Surrogate-model predictions (not first-principles results):

single-layer bismuth telluride/gold(110); ML-r2SCAN+rVV10 with HSE06 band edges (remark: this method failed a lab check); Schottky barrier Φ_n -0.67 eV